Estimates, from a fitted model

Each compound, then its ML-estimated elastic stiffness constant C12 [gigapascals]
Y12InNi6 (space group Im-3): 44
SmDyO3: 100
CsClCu₅As₂O₁₀: 58
ZnClI: 9
YRhO₃ (space group P6₃cm): 140
Re₀.₉₄W₀.₀₆: 270
Mo₀.₈₄Mg₀.₁₆: 150
RbNaMoO4: 25